Estimates from a network trained on simulations for known or invented materials (not simulated directly)

- Pt₄MgCa (#216): ML-DFT (r2SCAN) bulk elastic modulus 157 GPa
- CsZn2AlO4 (Pmn21): ML-DFT (r2SCAN) formation enthalpy -2.17 eV per atom
- Sc₄Ge₃ (#220), (310) surface: ML-DFT (r2SCAN) surface energy 1.50 J m⁻²
- Al₅CoTa (#123): ML-DFT (r2SCAN) predicted energy band gap 0.00 eV
- ordered Mg₀.₂₅Zn₀.₇₅Se (#215), As substitutional on Se: an ML model of the study of a defect (r²SCAN, against HSE06's band edges) (remark: further charges may be stable) defect formation energy at mid-gap under the most favorable growth conditions 0.82 eV
- Pd₃Ga₄In₉Mg₄Sr₃ (#156): ML-DFT (r2SCAN) predicted energy band gap 0.00 eV
- Pt₂Tl₆CaS₆ (#2): ML-r²SCAN and PBEsol static k value 33.6
- GaAs₁₋ₓSbₓ (x = 0.1875)–ZnS₀.₁₂₅Se₀.₅Te₀.₃₇₅ heterointerface grown on Ge(110): ML-HSE06 with spin–orbit coupling (remark: this method failed a lab check) barrier height for electrons going from GaAs₀.₈₁₂₅Sb₀.₁₈₇₅ to ZnS₀.₁₂₅Se₀.₅Te₀.₃₇₅ 0.26 eV
- Nb₃Te(110) [Pm3̄n]/SiGe(110) [F4̄3m], coincidence cell 2: ML-r²SCAN+rVV10 with HSE06 band edges (remark: this method failed a lab check) Schottky barrier to the conduction band 0.72 eV
- BaGe₂P₂ (#105), C substitutional on P: ML-r²SCAN with HSE06 band edges (remark: further charges may be stable) (0/−) acceptor level above the valence band 0.26 eV
- Mg₃SiPN₅ (#12): ML-DFT (r2SCAN) (remark: without LO-TO splitting) highest-frequency Γ mode without LO–TO splitting 1082 1/cm
- ZnScON (Pmc21): ML-DFT (r2SCAN) direction-averaged coefficient of linear thermal expansion (CLTE) at 300 K 4.5 ppm/K
- InₓGa₁₋ₓAs (x = 0.6875)–In₀.₇₅Al₀.₂₅As₀.₅P₀.₅ heterointerface grown on InP(001): ML-HSE06 with spin–orbit coupling (remark: this method failed a lab check) barrier height for electrons going from In₀.₆₈₇₅Ga₀.₃₁₂₅As to In₀.₇₅Al₀.₂₅As₀.₅P₀.₅ 0.51 eV
- K₂As₃S₂N₃O₁₂ (#8): ML-hybrid DFT (HSE06) optical dielectric constant 2.60
- AgMg(110) on SiO2(001) (α-cristobalite structure): ML-r²SCAN+rVV10 with HSE06 band edges Schottky barrier to the conduction band 2.71 eV
- TiY₂O₅ (#62), As interstitial defect: an ML model of the study of a defect (r²SCAN, against HSE06's band edges) (remark: further charges may be stable) defect formation energy at mid-gap under the most favorable growth conditions 3.35 eV